Learned estimates of DFT results for possibly hypothetical materials (not simulated directly)

When monoclinic GaAlSnO$_{5}$ (#8) is calculated with ML-r2SCAN+rVV10, the average electron effective mass is 0.32 m₀. When triclinic KBaP$_{3}$O$_{9}$·3H$_{2}$O (#2) is calculated with ML-r2SCAN (remark: without LO-TO splitting), the highest Γ-point phonon frequency is 3645 1/cm.